Na3CaB5O10 in P-1 (at 300 K) was studied in ML-r2SCAN meta-GGA, where its isotope-pure lattice thermal conductivity (LTC) equals 1.63 W/(m·K).
P63/mmc InGaO3(0001) on F-43m AlP(110) was studied in ML-r2SCAN+rVV10 (remark: this method failed a lab check), where its work of separation W_sep equals 1.68 J/m².